A fitted model's guesses for materials that may not exist (not first-principles results):

With ML-r2SCAN+rVV10 with HSE06 band edges, we obtain for Ag3Sn(001) on Sc2Se3(111) (remark: this method failed a lab check) an electron barrier of 0.28 eV.